Approximate values from a learned model for real and hypothetical materials:

compound & space group & system & method & result \\
\hline
Al₄Cu₅Sn₄Te₄P₁₁ & No. 63 & - & ML-r2SCAN+rVV10 & ΔEf -0.24 eV/atom \\
NdMg₂Ti₉ & No. 123 & neutral Nd vacancy defect, Nd-rich & ML-DFT-r2SCAN & E_form 1.94 eV \\